Estimated by a model fitted to DFT

We ran surrogate r2SCAN on interstitial W atoms with charge +1 in SnO (tetragonal) and found that its migration barrier is 1.16 eV.

When ruthenium migration by the interstitial mechanism in LiTaO3 in R3c (rhombohedral, charge 0) is calculated with ML-estimated HSE06, the migration barrier is 1.51 eV.

When Be migration by the interstitial mechanism in BAs in F-43m (zinc-blende, charge +2) is calculated with ML-predicted r2SCAN, the migration barrier is 1.14 eV.

When the +3 state of interstitial Cr in cubic BN is calculated with ML-estimated r2SCAN, the long-range migration barrier is 2.19 eV.

We ran estimated HSE06 on the Br interstitial carrying total charge +3 in zircon, ZrSiO4 and found that its long-range migration barrier is 1.08 eV.

We ran surrogate r2SCAN on N interstitial in charge state +3 in HfO2 (monoclinic) and found that its hopping barrier for long-range diffusion is 1.88 eV.

When interstitial Au diffusion in YF3 in Pnma (orthorhombic, charge +3) is calculated with estimated r2SCAN, the rate-limiting migration barrier is 2.07 eV.

When the Cu_N–V_N complex in ZrN in Fm-3m (rock-salt) is calculated with surrogate r2SCAN, the energy barrier for diffusion (excluding formation) is 3.56 eV.

When Ag migration by the vacancy mechanism in Ir in Fm-3m (fcc, on Ir's site, paired with a vacancy of Ir) is calculated with ML-r2SCAN, the energy barrier for diffusion (excluding formation) is 2.46 eV.

When diffusing Cl interstitials, q = +3 in ZnS in F-43m (zinc-blende) is calculated with estimated r2SCAN, the long-range migration barrier is 1.38 eV.

When Cr migration by the vacancy mechanism in TaN in P-6m2 (WC-type, on N's site, paired with a vacancy of N) is calculated with surrogate r2SCAN, the migration enthalpy is 4.74 eV.

We ran ML-estimated r2SCAN on interstitially diffusing Cu [0] in ZrO2 in P42/nmc (tetragonal) and found that its migration barrier is 1.42 eV.

We ran estimated DFT (r2SCAN) on migration of the vanadium interstitial in 4H-silicon carbide in P6$_{3}$mc, #186 (1- charge state) and found that its migration barrier is 2.73 eV.

When the +2 state of F-site Se with an adjacent F vacancy in CaF2 in Fm-3m (fluorite-type) is calculated with estimated r2SCAN, the kinetic barrier to long-range diffusion is 1.99 eV.

When interstitial Al [+1] in InGaAs2 (ordered zinc-blende) is calculated with ML-r2SCAN, the migration barrier is 1.03 eV.

We ran estimated HSE06 on Fe atom at an interstitial site [+2] in rhombohedral YOF and found that its migration energy is 2.19 eV.

We ran surrogate r2SCAN on the +1 state of substitutional H on the Ge sublattice diffusing with a Ge vacancy in Ge (diamond-cubic) and found that its energy barrier for diffusion (excluding formation) is 1.28 eV.

We ran ML-predicted r2SCAN on vacancy-assisted Sc on Zn sites (with V_Zn) with charge -1 in ZnSe in F-43m (zinc-blende) and found that its diffusion barrier is 1.5 eV.

When P_int(+1) in HfZrO4 (ordered ferroelectric) is calculated with ML-estimated HSE06, the kinetic barrier to long-range diffusion is 1.41 eV.

We ran surrogate r2SCAN on the +1 state of interstitially diffusing Ni in TiO2 (anatase) and found that its energy barrier for diffusion (excluding formation) is 0.59 eV.

When S_int carrying total charge -2 in Y2O3 in Ia-3 (bixbyite) is calculated with ML-estimated r2SCAN, the hopping barrier for long-range diffusion is 1.71 eV.

When the +2 state of diffusing C interstitials in GeO2 in P42/mnm (rutile) is calculated with ML-predicted r2SCAN, the activation energy for migration is 1.54 eV.

We ran estimated r2SCAN on migration of interstitial H in In2O3 in Ia-3 (bixbyite, charge +1) and found that its hopping barrier for long-range diffusion is 0.94 eV.

We ran ML-estimated HSE06 on the interstitial W atom carrying total charge +6 in bulk 2H-MoS2 and found that its activation energy for migration is 1.64 eV.